# Approximate values from a learned model (not calculations)

amorphous Ge₉Sb₂₀Se₄₆S₂₅ (at.%) by an ML model of a learned potential => mass density (ρ) 4.24 g/cc
amorphous Si₉S₉₁ (at.%) by an ML model of a learned potential => mass density (ρ) 1.89 g/cc
amorphous Se77Y23 oxide by an ML model of a learned potential => mass density (ρ) 3.88 g/cc
amorphous SiO₂–MgO–Al₂O₃ (50 mol% SiO₂, 43.6 mol% MgO, 6.4 mol% Al₂O₃) by an ML model of a learned potential => mass density (ρ) 2.59 g/cc